Formula	Symmetry	System	Method	Remark	Result
Ba5Ge2N6	C2/c, #15	Cr_Ge	an ML model of the study of a defect (r2SCAN, against HSE06's band edges)	further charges may be stable	ΔHf of the defect at EF = E_VBM + Eg/2 in its most favorable growth limit 0.13 eV
BaReAsO7	P21	interstitial H	an ML model of the study of a defect (r2SCAN, against HSE06's band edges)	further charges may be stable	ΔHf of the defect at EF = E_VBM + Eg/2 in its most favorable growth limit 0.22 eV
Ba2SrWO6	C2/m, #12	K_Ba, in the growth environment that most promotes this defect	ML-r2SCAN with HSE06 band edges	further charges may be stable	formation energy with the Fermi level at midgap -0.04 eV
Mg3ZnO4	P-43m	O vacancy	an ML model of the study of a defect (r2SCAN, against HSE06's band edges)	further charges may be stable	ΔHf of the defect at EF = E_VBM + Eg/2 in its most favorable growth limit 2.02 eV
HgGa4Sb4Te	R3m, #160	O_Sb, in the growth environment that most promotes this defect	ML-r2SCAN+rVV10 with HSE06 band edges	further charges may be stable	formation energy with the Fermi level at midgap 2.31 eV
ScSe2	C2/m, #12	As_Se, in the growth environment that most promotes this defect	ML-r2SCAN with HSE06 band edges	further charges may be stable	formation energy with the Fermi level at midgap 1.75 eV
La2MgO2Se2	P-4m2, #115	As_Se	an ML model of the study of a defect (r2SCAN, against HSE06's band edges)	further charges may be stable	ΔHf of the defect at EF = E_VBM + Eg/2 in its most favorable growth limit 0.64 eV
molybdenum sulfide selenide (MoSeS)	R3m, #160	Re_Mo, in the growth environment that most promotes this defect	ML-r2SCAN+rVV10 with HSE06 band edges	further charges may be stable	formation energy with the Fermi level at midgap 0.71 eV
ZnAlAsSe	R3m, #160	Sn_As	an ML model of the study of a defect (r2SCAN, against HSE06's band edges, with one trapped carrier's self-interaction removed)	further charges may be stable	ΔHf of the defect at EF = E_VBM + Eg/2 in its most favorable growth limit 1.49 eV
Ag2ScGaTe4	I-4, #82	Ag_Sc, in the growth environment that most promotes this defect	ML-r2SCAN+rVV10 with HSE06 band edges	further charges may be stable	formation energy with the Fermi level at midgap 0.37 eV
K2Ba6Ge4O15	P2/c, #13	Ge_i, in the growth environment that most promotes this defect	ML-r2SCAN with HSE06 band edges	further charges may be stable	formation energy with the Fermi level at midgap 2.88 eV
aluminum phosphide (AlP)	P63mc, #186	Mg_Al	an ML model of the study of a defect (r2SCAN, against HSE06's band edges)	further charges may be stable	ΔHf of the defect at EF = E_VBM + Eg/2 in its most favorable growth limit 0.57 eV
Cd3ZnSe4	P-43m	Li on Zn's site, in the growth that favours it most	ML-r2SCAN+rVV10 with HSE06 band edges	further charges may be stable	formation energy with the Fermi level at midgap 0.23 eV
Ba3CaAl8O16	P-31m	interstitial Ba, in the growth that favours it most	ML-r2SCAN with HSE06 band edges	further charges may be stable	formation energy with the Fermi level at midgap 0.37 eV
Te2Se	P63mc, #186	Ge_Se, in the growth environment that most promotes this defect	ML-r2SCAN+rVV10 with HSE06 band edges	further charges may be stable	formation energy with the Fermi level at midgap 1.12 eV
Cs3Rb2Cl5O20	I41/amd	interstitial Cs, in the growth that favours it most	ML-r2SCAN with HSE06 band edges	further charges may be stable	formation energy with the Fermi level at midgap 1.63 eV
silver thiogallate (AgGaS2)	P63/mmc, #194	S_i, in the growth environment that most promotes this defect	ML-r2SCAN with HSE06 band edges	further charges may be stable	formation energy with the Fermi level at midgap 1.33 eV
BaHf2O5	C2/m	Nb on Hf's site, in the growth that favours it most	ML-r2SCAN with HSE06 band edges	further charges may be stable	formation energy with the Fermi level at midgap 0.02 eV
MgGa2Se4	C2/m	N on Se's site, in the growth that favours it most	ML-r2SCAN+rVV10 with HSE06 band edges	further charges may be stable	formation energy with the Fermi level at midgap 1.94 eV
Mg2HgCdS4	I-42m, #121	Va_Hg, in the growth environment that most promotes this defect	ML-r2SCAN+rVV10 with HSE06 band edges	further charges may be stable	formation energy with the Fermi level at midgap 2.33 eV
Ba2GaVN4	Cmc21	C on N's site, in the growth that favours it most	ML-r2SCAN with HSE06 band edges	further charges may be stable	formation energy with the Fermi level at midgap 1.81 eV
calcium acid pyrophosphate (CaH2P2O7)	C2/c, #15	Na_Ca, in the growth environment that most promotes this defect	ML-r2SCAN with HSE06 band edges	further charges may be stable	formation energy with the Fermi level at midgap -0.42 eV
Cs5Ge2TeS6	P-1, #2	F_S, in the growth environment that most promotes this defect	ML-r2SCAN+rVV10 with HSE06 band edges	further charges may be stable	formation energy with the Fermi level at midgap 1.04 eV
Cd2SnSiP4	I-4, #82	Mn_Sn, in the growth environment that most promotes this defect	ML-r2SCAN with HSE06 band edges	further charges may be stable	formation energy with the Fermi level at midgap 1.00 eV
calcium sulfate (CaSO4)	Pnma, #62	N_O, in the growth environment that most promotes this defect	ML-r2SCAN with HSE06 band edges	further charges may be stable	formation energy with the Fermi level at midgap 2.38 eV
Ag2In2SeS3	C2, #5	Ru_i	an ML model of the study of a defect (r2SCAN, against HSE06's band edges)	further charges may be stable	ΔHf of the defect at EF = E_VBM + Eg/2 in its most favorable growth limit 2.91 eV
Li2SrCr2Se5	C2/m, #12	Va_Se, in the growth environment that most promotes this defect	ML-r2SCAN+rVV10 with HSE06 band edges	further charges may be stable	formation energy with the Fermi level at midgap 1.31 eV
Ba4Ta2O9	P63/m, #176	Hf_Ta, in the growth environment that most promotes this defect	ML-r2SCAN with HSE06 band edges	further charges may be stable	formation energy with the Fermi level at midgap -0.48 eV
Al2SbAs	P-4m2	Sb on Al's site, in the growth that favours it most	ML-r2SCAN+rVV10 with HSE06 band edges	further charges may be stable	formation energy with the Fermi level at midgap 1.63 eV
barium sulfate (BaSO4)	Cmcm, #63	Cr_Ba, in the growth environment that most promotes this defect	ML-r2SCAN with HSE06 band edges	further charges may be stable	formation energy with the Fermi level at midgap 2.09 eV
La2ZrS5	Pnma	interstitial H	an ML model of the study of a defect (r2SCAN, against HSE06's band edges)	further charges may be stable	ΔHf of the defect at EF = E_VBM + Eg/2 in its most favorable growth limit 1.17 eV
copper scandium oxide (CuScO2)	R-3m, #166	N_O	an ML model of the study of a defect (r2SCAN, against HSE06's band edges, with one trapped carrier's self-interaction removed)	further charges may be stable	ΔHf of the defect at EF = E_VBM + Eg/2 in its most favorable growth limit 3.20 eV